Estimated by a model fitted to DFT

## HfSiO4 in I41/amd, nearest-neighbour pair of Ni substituting for Hf and the Mo-on-Hf substitution
surrogate HSE06 results
fixed-charge binding energy (q = -4): -0.47 eV

## α-quartz SiO2 in P3221, N substituting for O directly beside interstitial Cu
ML-predicted HSE06 results
binding energy (positive if they attract) (Fermi level at the conduction band's bottom): -0.25 eV

## β-Ga2O3 in C2/m, indium on the gallium site beside arsenic substituting for gallium
ML-estimated HSE06 results
binding energy at E_F = the conduction band's bottom: 0.05 eV

## C in Fd-3m, B_C-Si_C pair
ML-predicted HSE06 results
binding energy of the pair in charge state -1: -1.37 eV

## diamond-cubic Ge in Fd-3m, nearest-neighbor pair of Te on the Ge site and Ga substituting for Ge
ML-estimated HSE06 results
Fermi-level-dependent binding energy at the valence band's top: 0.83 eV

## monoclinic HfO2, nearest-neighbor pair of Na on the Hf site and La substituting for Hf
ML-HSE06 results
association energy for La_Hf(0) + Na_Hf(+1) → La_Hf–Na_Hf(+1): 0.8 eV

## InGaZnO4 in P2/m, nearest-neighbor pair of a vacant Ga site and Ge at a Zn site, an ordered alloy
ML-HSE06 results
charge-conserving binding energy for Ge_Zn(+2) + v_Ga(-2) → Ge_Zn–v_Ga(0): 1.79 eV

## Hf0.5Zr0.5O2 in hafnia's polar orthorhombic form, with Hf and Zr in alternate (001) planes, Re on the Hf site beside C on the O site
ML-estimated HSE06 results
complex binding energy, C_O(-2) + Re_Hf(-3) → C_O–Re_Hf(-5): -0.3 eV

## diamond cubic Si in Fd-3m, complex of Cl substituting for Si and Mg replacing a Si atom
ML-estimated HSE06 results
neutral complex dissociation energy: 3.63 eV

## anatase (TiO2), La on Ti's site next to P on O's site
ML-HSE06 results
binding energy (Fermi level at the conduction band's bottom): -0.34 eV

## gallium(III) arsenide, Te-on-As substitution next to a vanadium interstitial defect
ML-DFT-HSE06 results
association energy (neutral pair from neutral constituents, energy released on pairing): 0.23 eV

## wurtzite GaN, Al_Ga-K_i pair
ML-predicted HSE06 results
energy lowering upon pairing, Al_Ga(0) + K_i(+1) → Al_Ga–K_i(+1): 0.05 eV

## wurtzite AlN, B_Al substitution next to Mo replacing an Al atom
surrogate HSE06 results
energy released by the reaction B_Al(0) + Mo_Al(-2) → B_Al–Mo_Al(-2): 0.6 eV

## β-Si3N4 in P63/m, Sn on the Si sublattice in the first coordination shell of the H_i defect
estimated HSE06 results
pair binding energy (Sn_Si(0) + H_i(-1) → Sn_Si–H_i(-1)): 1.01 eV

## zinc-blende SiGe, Co_i-F_i complex, an ordered alloy
ML-predicted HSE06 results
pair binding energy for a Fermi level at the valence band's top: -0.01 eV

## α-Al2O3, interstitial Fe atom adjacent to Li occupying one Al site
surrogate HSE06 results
binding energy of the complex formed via Li_Al(-2) + Fe_i(+2) → Li_Al–Fe_i(0): 2.62 eV

## bulk 2H-WSe2, 1NN complex of substitutional Sn on the W site with S occupying one Se site
ML-HSE06 results
binding energy of the complex formed via S_Se(0) + Sn_W(0) → S_Se–Sn_W(0): 0.05 eV

## 4H-SiC, As on C's site next to interstitial Si
surrogate HSE06 results
binding energy for As_C(+1) + Si_i(+2) → As_C–Si_i(+3): -0.96 eV

## rhombohedral LaAlO3, nearest-neighbour configuration of Mn at a site normally held by Al and Ca on the La sublattice
ML-HSE06 results
binding energy (positive if they attract) (Ca_La(-1) + Mn_Al(-2) → Ca_La–Mn_Al(-3)): -0.18 eV

## bulk hexagonal BN, N vacancy directly beside Sc on the B sublattice
estimated HSE06 results
energy lowering upon pairing, Sc_B(0) + v_N(+1) → Sc_B–v_N(+1): 2.86 eV

## 3C-GaP, Ti_Ga-W_Ga complex
ML-HSE06 results
binding energy of the pair in charge state +2: -0.16 eV

## zircon (ZrSiO4), Fe on the Si sublattice and Al substituting for Si side by side
ML-HSE06 results
binding energy (attraction positive) for Al_Si(-1) + Fe_Si(-2) → Al_Si–Fe_Si(-3): -0.58 eV

## hexagonal La2O3, substitutional Lu on the La sublattice paired with a Fe atom at an interstitial site
surrogate HSE06 results
binding energy for Lu_La(0) + Fe_i(+1) → Lu_La–Fe_i(+1): 0.23 eV

## bulk 2H-MoS2, nearest-neighbor pair of an O_i interstitial and Sc at a Mo site
estimated HSE06 results
reaction energy gain for Sc_Mo(-1) + O_i(0) → Sc_Mo–O_i(-1): 0.37 eV